Surrogate-model predictions

[ML-estimated HSE06] cubic BN, nearest-neighbor pair of S in place of one N atom and Ge on the B site: binding energy for all-neutral constituents = 1.98 eV
[surrogate HSE06] alpha-quartz SiO2, Fe-on-Si substitution with the Ge-on-Si substitution as its nearest neighbour (remark: shallow levels aren't counted): E(-1/-2) − E_VBM = 7.75 eV
[estimated HSE06] monoclinic HfO2 in P21/c, substitutional arsenic on the hafnium sublattice next to interstitial lithium (remark: shallow levels aren't counted): energy of the +2/0 transition below the conduction band bottom = 2.66 eV
[ML-predicted HSE06] wurtzite AlN, one P atom in place of a host N atom in the first coordination shell of La substituting for Al (remark: shallow levels aren't counted): thermodynamic charge transition level (+4/+3) from the valence band = 0.37 eV
[estimated HSE06] alpha-Al2O3, one Na atom in an interstitial position directly beside one Ca atom in place of a host Al atom (remark: shallow levels aren't counted): transition level above valence band (+1/0) = 0.74 eV
[estimated HSE06] cubic diamond (C), interstitial Cu next to substitutional P on the C site (remark: shallow levels aren't counted): +1/0 level relative to the VBM = 2.77 eV
[estimated HSE06] wurtzite GaN, Be on Ga's site next to interstitial Ga (remark: shallow levels aren't counted): thermodynamic +2/0 level above the valence band = 2.94 eV
[ML-HSE06] monoclinic ZrO2, one As atom in place of a host O atom and substitutional Fe on the Zr site side by side: defect-pair binding energy for As_O(+5) + Fe_Zr(+1) → As_O–Fe_Zr(+6) = 1.82 eV